Estimated by a model fitted to DFT

We ran ML-estimated r2SCAN on the manganese–vacancy pair moving on the aluminum sublattice in aluminum nitride (AlN) (3- charge state) and found that its migration barrier is 2.42 eV.
We ran surrogate r2SCAN on interstitial bromine (Brᵢ) diffusion in aluminum arsenide (AlAs) (1- charge state) and found that its migration barrier is 1.11 eV.
When the sodium–vacancy pair moving on the silicon sublattice in 4H-silicon carbide (P6₃mc, #186) (1+ charge state) is calculated with ML-HSE06, the migration barrier is 4.97 eV.
When Be migration by the vacancy mechanism in BN (F-43m) (zinc-blende, on B's site, paired with a vacancy of B, charge -4) is calculated with surrogate r2SCAN, the migration barrier is 2.92 eV.
We ran ML-predicted r2SCAN on Sc migration by the interstitial mechanism in MoS2 (P63/mmc) (bulk 2H, charge +3) and found that its migration barrier is 1.35 eV.
When interstitial molybdenum (Moᵢ) diffusion in bulk 2H-tungsten diselenide (P6₃/mmc, #194) (1+ charge state) is calculated with ML-estimated r2SCAN, the migration barrier is 1.13 eV.
We ran ML-estimated r2SCAN on interstitial cobalt (Coᵢ) diffusion in β-gallium oxide (C2/m, #12) (2+ charge state) and found that its migration barrier is 0.33 eV.
We ran ML-r2SCAN on the antimony–vacancy pair moving on the cobalt sublattice in hcp cobalt (P6₃/mmc, #194) and found that its migration barrier is 0.9 eV.
When interstitial arsenic (Asᵢ) diffusion in tetragonal zirconia (P4₂/nmc, #137) (1- charge state) is calculated with ML-predicted r2SCAN, the migration barrier is 0.88 eV.